formula  method  remark  work of adhesion (W_ad) [J m⁻²]
2L-NaRe2O4F7  ML-r2SCAN+rVV10  this method failed a lab check  0.29
2L-Nb2MnS6  ML-r2SCAN+rVV10  this method failed a lab check  0.34
2L-CaSe3  ML-r2SCAN+rVV10  this method failed a lab check  0.33
2L-CrCdP2S6  ML-r2SCAN+rVV10  this method failed a lab check  0.25